K4U4SiGe7O28 (P1) by ML-r2SCAN+U and HSE06 => high-frequency dielectric constant ε∞ 3.0
C8H20BiCuI5N (P-1) by ML-hybrid DFT (HSE06) => estimated band gap 3.1 eV